Surrogate-model predictions

We ran estimated r²SCAN+rVV10 on a film of cubic NbO(100) on tetragonal BaCu₂O₂(001) (remark: this method failed a lab check: work of separation) and found that its work of separation per unit area is 2 J m-2.
When a film of fcc Pd(100) on half-Heusler LiZnN(100) is calculated with estimated r²SCAN+rVV10 (remark: this method failed a lab check: work of separation), the work of separation per unit area is 2.1 J m-2.